Compound & Method & Remark & Dens. [g/cm3] \\
\hline
amorphous HfO$_{2}$-TiO$_{2}$-SiO$_{2}$-ZrO$_{2}$ (27 mol% TiO$_{2}$, 19 mol% SiO$_{2}$ and 12 mol% ZrO$_{2}$, balance HfO$_{2}$) & ML-r2SCAN+rVV10 & a learned potential made the glass & 6.15 \\
amorphous Fe74P14Si12 & ML-r2SCAN meta-GGA & a learned potential made the glass & 6.92 \\